# Surrogate-model predictions for known or invented materials (not calculations)

When Ca3BN2I3 (space group R32) is calculated with ML-r2SCAN+rVV10, the compression modulus is 30.8 GPa.

We ran an ML model of a dielectric-dependent hybrid + SOC on Ca0.5Pb0.5Zr0.25Ti0.75O3/CaSnO3, coherently strained to (001)-oriented BiScO3 (remark: this method failed a lab check) and found that its band offset CBM(CaSnO3) − CBM(Ca0.5Pb0.5Zr0.25Ti0.75O3) is 0.27 eV.

When Zr4PtPd3 (space group Pm) is calculated with ML-r²SCAN, the shear modulus of elasticity is 37.5 GPa.

We ran ML-r²SCAN on the (001) surface of Sc3MoB7 (space group Cmcm) and found that its WF is 3.85 eV.

When Y7Mg2Mn5Te3O30 (space group P21/m) is calculated with ML-r2SCAN+U, the hole effective mass is 7.9 m_e.

We ran an ML model of the study of adsorption in HSE06+D4 (starting from r2SCAN's structures) on the (11-1) face of C22H28K2O14 (space group P-1) and found that its E_ads of H2O (HSE06+D4) is -0.79 eV.

We ran ML-r2SCAN+rVV10 on Si0.37Sn0.37W0.17Zn0.09O2.08 glass (remark: a learned potential made the glass) and found that its mass per unit volume is 4.76 g/cm³.

When Zn(0001) bonded to ZnGa2O4(001) is calculated with ML-r2SCAN+rVV10 with HSE06 band edges, the n-type Schottky barrier height is 0.79 eV.